Machine-learning estimates, not calculations

cubic MgTe₂(100) covered by B2 TiTc(100); ML-r2SCAN+rVV10 (remark: this method failed a lab check: work of separation); separation work 2.65 J/m2
chalcopyrite MgGeAs₂(110) covered by hexagonal SrPd₅(101̄0); ML-r2SCAN+rVV10 (remark: this method failed a lab check: work of separation); separation work 2.92 J/m2